Surrogate-model predictions for real and hypothetical materials (not calculations).

| Formula | Space group | Functional | vm [km/s] |
|---|---|---|---|
| MgMnCr4Ag4 | R-3m | ML-DFT (r2SCAN) | 2.63 |
| Cu2TiLaGe2 | P-3m1 | ML-DFT (r2SCAN) | 3.36 |